Approximate values from a learned model for possibly hypothetical materials (not calculations)

We ran ML-r2SCAN+U on CuMnPt2O7 (space group P-1) and found that its shear modulus of elasticity is 82 GPa.

We ran ML-PBEsol on Sr2Ni4BiSb3 (space group P-4m2) and found that its shear modulus of elasticity is 33 GPa.

We ran ML-r2SCAN+rVV10 on Gd2OCl4 (space group C2/c) and found that its shear modulus of elasticity is 25 GPa.

When PbHg7Zn8S16 (space group P1) is calculated with ML-r2SCAN, the shear modulus of elasticity is 21 GPa.

We ran ML-r2SCAN on Sr2Ir2Zn3Ga (space group P1) and found that its shear modulus of elasticity is 25 GPa.

We ran ML-r2SCAN on Y2Ti3Ge4 (space group P2_1/c) and found that its shear modulus of elasticity is 75 GPa.

We ran ML-r2SCAN on LaThFe4Si4 (space group Imm2) and found that its shear modulus of elasticity is 65 GPa.

When In6W4Se17 (space group P312) is calculated with ML-r2SCAN, the shear modulus of elasticity is 14 GPa.

We ran ML-r2SCAN+rVV10 on Pr3TaO7 (space group Cmcm) and found that its shear modulus of elasticity is 83 GPa.

When Al2SnSe2S2 (space group I4/m) is calculated with ML-r2SCAN+rVV10, the shear modulus of elasticity is 19 GPa.

When Cu2CrF6 (space group Pnnm) is calculated with ML-r2SCAN+U, the shear modulus of elasticity is 17 GPa.

We ran ML-r2SCAN on PdPt2Ag12Au21 (space group Pmmm) and found that its shear modulus of elasticity is 30 GPa.